Properties predicted by machine learning for real and hypothetical materials.

Within ML-DFT (r2SCAN), CuLa3 (No. 44) is found to have a L* (CIELAB colour) of 86.4.
Zn4IrPt2 (No. 166) was studied in ML-DFT (r2SCAN), where its imaginary part of the dielectric constant due to interband transitions at 1.5 eV equals 24.7.
PuOBr (No. 166) was studied in ML-r2SCAN+rVV10 shifted to the HSE06 gap, where its direct-transition absorption onset at α = 10 × 10⁴ cm⁻¹ equals 2.74 eV.
Within ML-DFT (r2SCAN), Ho2AlGe6 (C2/m) is found to have a bulk modulus of 82 GPa.